Machine-learning estimates for materials that may not exist (not simulated directly).

[ML-r2SCAN+rVV10] a-Ge0.52Bi0.41Si0.07O1.795 (remark: a learned potential made the glass): ρ = 6.11 g cm⁻³